## amorphous Si84K9La7 oxide
ML-r2SCAN results
remark: a learned potential made the glass
static dielectric constant: 5.39

## amorphous Ag3Ni2 (2.067 g/cm3)
ML-r2SCAN results
remark: a learned potential made the glass
static dielectric constant: 17.1

## amorphous Ti24Hf9.3O66.7
ML-r2SCAN results
remark: a learned potential made the glass
static dielectric constant: 27.0

## amorphous As25Sb27Te48
ML-r2SCAN results
remark: a learned potential made the glass
static dielectric constant: 37.3